Machine-learning estimates, not calculations

According to ML-DFT-HSE06, B_Ga-B_Ga in alpha-GaN has an Eb (> 0 is attractive) for B_Ga (q = 0) + B_Ga (q = 0) → (B_Ga-B_Ga) (q = 0) of -0.05 eV.
According to ML-estimated DFT-HSE06, Cl_O-Ni_i in rhombohedral LaAlO3 (R-3c) has an Eb (> 0 is attractive) for Cl_O (q = +1) + Ni_i (q = 0) + 2 e⁻ → (Cl_O-Ni_i) (q = -1) of 0.3 eV.
According to surrogate DFT-HSE06, Ag on Si's site next to interstitial Co in diamond cubic Si (Fd-3m) has an Eb (> 0 is attractive) for n-type limit, EF = Ec of 1.37 eV.
At the ML-estimated DFT-HSE06 level, Ge_Si-N_i in low quartz (SiO2) shows an Eb (> 0 is attractive) for neutral defects of 0.12 eV.
According to ML-predicted DFT-HSE06, Li on Si's site next to Re on Si's site in β-Si3N4 (P63/m) has an Eb (> 0 is attractive) for Li_Si (q = -1) + Re_Si (q = +1) → (Li_Si-Re_Si) (q = 0) of 1.96 eV.
According to surrogate DFT-HSE06, Ga on Cd's site next to Li on Cd's site in zinc-blende CdTe (F-43m) has an Eb (> 0 is attractive) for n-type limit, EF = Ec of 0.32 eV.
According to surrogate DFT-HSE06, Al_Ga-Sc_Ga in 3C-GaP has an Eb (> 0 is attractive) for Al_Ga (q = 0) + Sc_Ga (q = 0) → (Al_Ga-Sc_Ga) (q = 0) of 0.01 eV.
According to surrogate DFT-HSE06, In_Hf-Si_Zr in ordered Hf0.5Zr0.5O2 (Pc) (an ordered alloy) has an Eb (> 0 is attractive) for In_Hf (q = +1) + Si_Zr (q = +1) → (In_Hf-Si_Zr) (q = +2) of 0.43 eV.
According to surrogate DFT-HSE06, Se on P's site next to Ta on In's site in zinc-blende InP (F-43m) has an Eb (> 0 is attractive) for Se_P (q = +1) + Ta_In (q = 0) → (Se_P-Ta_In) (q = +1) of 0.3 eV.
At the estimated DFT-HSE06 level, F_O-Se_O in sinoite (Si2N2O) shows an Eb (> 0 is attractive) for F_O (q = -1) + Se_O (q = 0) → (F_O-Se_O) (q = -1) of 0.48 eV.
At the ML-predicted DFT-HSE06 level, Ba_Sc-Li_Sc in bixbyite Sc2O3 shows an Eb (> 0 is attractive) for neutral defects of 1.79 eV.
At the surrogate DFT-HSE06 level, As_Ge-Zn_Ge in alpha-Ge shows an Eb (> 0 is attractive) for As_Ge (q = +1) + Zn_Ge (q = -2) → (As_Ge-Zn_Ge) (q = -1) of 0.87 eV.
At the estimated DFT-HSE06 level, Co_i-Mn_i in m-ZrO2 shows an Eb (> 0 is attractive) for n-type limit, EF = Ec of 0.4 eV.
At the estimated DFT-HSE06 level, Mg on C's site next to Re on C's site in C (Fd-3m) shows an Eb (> 0 is attractive) for Mg_C (q = -1) + Re_C (q = +1) → (Mg_C-Re_C) (q = 0) of 4.96 eV.
According to surrogate DFT-HSE06, C_O-Li_i in rutile GeO2 (P42/mnm) has an Eb (> 0 is attractive) for C_O (q = -2) + Li_i (q = +1) → (C_O-Li_i) (q = -1) of 1.51 eV.
At the ML-predicted DFT-HSE06 level, C_Ga-Ta_Ga in CuAu-type In0.5Ga0.5As (an ordered alloy) shows an Eb (> 0 is attractive) for C_Ga (q = +1) + Ta_Ga (q = +2) → (C_Ga-Ta_Ga) (q = +3) of -0.4 eV.
At the surrogate DFT-HSE06 level, Na_C-O_i in 4H-SiC shows an Eb (> 0 is attractive) for p-type limit, EF = Ev of 1.74 eV.
At the ML-estimated DFT-HSE06 level, Cl_O-Zn_Ti in anatase (TiO2) shows an Eb (> 0 is attractive) for Cl_O (q = +1) + Zn_Ti (q = -2) → (Cl_O-Zn_Ti) (q = -1) of 0.85 eV.
According to ML-predicted DFT-HSE06, Sc_Al-Li_i in wurtzite AlN has an Eb (> 0 is attractive) for n-type limit, EF = Ec of 0.85 eV.
At the estimated DFT-HSE06 level, S_O-V_O in bixbyite In2O3 (Ia-3) shows an Eb (> 0 is attractive) for S_O (q = +6) + V_O (q = +2) → (S_O-V_O) (q = +8) of -2.74 eV.
According to ML-DFT-HSE06, Cl_Te-S_Te in ZnTe (zinc telluride) (F-43m) has an Eb (> 0 is attractive) for Cl_Te (q = -1) + S_Te (q = 0) → (Cl_Te-S_Te) (q = -1) of 0.24 eV.
According to ML-DFT-HSE06, Mo_Sn-Se_O in tetragonal rutile SnO2 has an Eb (> 0 is attractive) for Mo_Sn (q = +1) + Se_O (q = 0) → (Mo_Sn-Se_O) (q = +1) of 0.2 eV.
At the ML-predicted DFT-HSE06 level, Ga_i-N_i in β-Ga2O3 (C2/m) shows an Eb (> 0 is attractive) for neutral defects of 2.73 eV.
According to estimated DFT-HSE06, Ga_B-Ga_B in cubic BN has an Eb (> 0 is attractive) for neutral defects of -0.28 eV.
According to ML-DFT-HSE06, V_Si-V_Si in zircon (ZrSiO4) has an Eb (> 0 is attractive) for neutral defects of 1.27 eV.
According to ML-DFT-HSE06, interstitial C next to interstitial Cr in zinc-blende ZnSe (F-43m) has an Eb (> 0 is attractive) for EF = Ev + Eg/2 of 0.96 eV.
At the ML-estimated DFT-HSE06 level, Ga_Mo-W_Mo in 2H-MoS2 shows an Eb (> 0 is attractive) for Ga_Mo (q = -3) + W_Mo (q = 0) → (Ga_Mo-W_Mo) (q = -3) of -0.18 eV.
At the ML-DFT-HSE06 level, Sn_Al-V_Al in alpha-Al2O3 shows an Eb (> 0 is attractive) for Sn_Al (q = +1) + V_Al (q = -2) → (Sn_Al-V_Al) (q = -1) of 1.45 eV.
According to ML-predicted DFT-HSE06, Si_O-V_O in α-SnO has an Eb (> 0 is attractive) for Si_O (q = +4) + V_O (q = 0) → (Si_O-V_O) (q = +4) of 1.08 eV.
According to ML-DFT-HSE06, Be on Zn's site next to C on O's site in wurtzite ZnO (P63mc) has an Eb (> 0 is attractive) for neutral defects of 0.13 eV.
According to ML-DFT-HSE06, Lu_Hf-V_Hf in baddeleyite-type HfO2 has an Eb (> 0 is attractive) for Lu_Hf (q = -1) + V_Hf (q = +1) → (Lu_Hf-V_Hf) (q = 0) of 0.6 eV.
At the estimated DFT-HSE06 level, N on O's site next to Y on In's site in InGaZnO4 (P2/m) (an ordered alloy) shows an Eb (> 0 is attractive) for p-type limit, EF = Ev of -0.28 eV.